Calculated results with some random noise added

At the approximate HSE06 level, Ge on the Zr sublattice next to the La_Zr substitutional defect in monoclinic ZrO2 in P21/c shows a complex binding energy for total charge 0 of 1.03 eV.
According to approximate HSE06, W on the Hf sublattice as a nearest neighbour of Mg occupying one Hf site in HfZrO4 in Pc (an ordered alloy) has a binding energy (positive if they attract) (Mg_Hf(-2) + W_Hf(-1) → Mg_Hf–W_Hf(-3)) of -0.26 eV.
At the approximate HSE06 level, interstitial Cu in alpha-quartz SiO2 shows a distance of the +2/+1 level below the conduction band of 6.25 eV.
At the approximate HSE06 level, substitutional La on the Hf site and the Zr-on-Hf substitution side by side in polar orthorhombic HfO2 shows a thermodynamic 0/-1 level above the valence band of 0.75 eV.